These calculated values have been blurred a little, so none is exact

We ran approximate HSE06 on Ti on Hf's site next to interstitial O in monoclinic HfO2 in P21/c and found that its (+/0) charge transition level above the VBM is 1.65 eV.